Estimates, from a fitted model

Columns: ML-estimated fusion temperature [K]; ML-estimated volume per atom [Å³ per atom]
Co9Mg2Y, 1400 13.66
potassium tetrasulfide, 630 27.5
K3BiCl6, 760 30.5
F0.02Cl0.98, 170 28.3
Ga4C3, 1400 12.69
Pr6ReO11, 2300 14.92
K0.7Cs0.3Cl (Fm-3m), 960 33.9
Sb2O2(Se2O5)(SeO3)2, 900 14.42
Lu4PdMg, 1300 25.4
AlTa2, 2300 16.96
BeSnAs2, 1200 21.8
scandium tantalate, 2300 11.54
Ge0.7368Sn0.2456Te, 800 28.6
Rb3EuCl6, 980 34.9
ISe, 390 35.6
Mn2Se3, 1100 21.3
Cs3InF6, 1100 22.2
Sr6S5Se, 2400 27.7
ErBi2, 1300 28.9
Er3TiIn6Pt9, 1700 18.89
Mn2Ge, 1200 13.61
BrCl5, 190 28.7
Na20H10Se4NO6F7 (No. 2), 790 15.18
Ca2Fe(BO2)6, 1300 9.83